Estimates from a network trained on simulations (not simulated directly)

ML-r²SCAN+rVV10 run on SnAs2F8 in #15 finished: distance to the next conduction band = 0.17 eV
ML-r²SCAN+rVV10 run on C4H6Cl2O4 in #2 finished: distance to the next conduction band = 0.05 eV
ML-r²SCAN+rVV10 run on Hf3H3SeS2Br3 in #33 finished: distance to the next conduction band = 0.00 eV
ML-DFT (r2SCAN) run on Ca6Mg8HgPbF32 in P-1 finished: distance to the next conduction band = 1.89 eV
ML-r²SCAN+rVV10 run on Rb3NbS4 in #62 finished: distance to the next conduction band = 0.00 eV
ML-DFT (r2SCAN) run on KSn2(PO4)3 in #167 finished: distance to the next conduction band = 1.26 eV
ML-r²SCAN+rVV10 run on C7H7LaN2O8 in #2 finished: distance to the next conduction band = 0.08 eV
ML-DFT (r2SCAN) run on Sr6Ta2Te3O19 in C2/c finished: distance to the next conduction band = 0.12 eV
ML-r²SCAN+rVV10 run on BiRuF7 in #58 finished: distance to the next conduction band = 0.01 eV
ML-DFT (r2SCAN) run on AgLiHfO3 in #2 finished: distance to the next conduction band = 1.24 eV
ML-r²SCAN+rVV10 run on ScAgPo2 in P-3m1 finished: distance to the next conduction band = 0.67 eV
ML-r²SCAN+rVV10 run on AgTl2BiCl6 in #164 finished: distance to the next conduction band = 0.57 eV
ML-r²SCAN+rVV10 run on BaCeS3 in #62 finished: distance to the next conduction band = 0.00 eV
ML-DFT (r2SCAN) run on Tl2BaMo2O8 in R-3m finished: distance to the next conduction band = 0.03 eV
ML-r²SCAN+rVV10 run on C15H15P5O4 in #2 finished: distance to the next conduction band = 0.04 eV
ML-r²SCAN+rVV10 run on CdInSbSe in #6 finished: distance to the next conduction band = 1.16 eV
ML-r²SCAN+rVV10 run on KSnTiSe2S in #12 finished: distance to the next conduction band = 0.17 eV
ML-DFT (r2SCAN) run on As6O13 in #11 finished: distance to the next conduction band = 0.11 eV
ML-r²SCAN+rVV10 run on TcN3Cl8 in #2 finished: distance to the next conduction band = 0.12 eV
ML-r²SCAN+rVV10 run on C12H10IWO in #2 finished: distance to the next conduction band = 0.15 eV
ML-DFT (r2SCAN) run on BiAgW2O8 in #2 finished: distance to the next conduction band = 0.23 eV
ML-DFT (r2SCAN) run on Ca3BeO4 in #65 finished: distance to the next conduction band = 0.66 eV
ML-DFT (r2SCAN) run on NaAu(IO3)4 in #5 finished: distance to the next conduction band = 0.29 eV
ML-DFT (r2SCAN) run on Sr3Cu2Y2O5S2 in #12 finished: distance to the next conduction band = 0.54 eV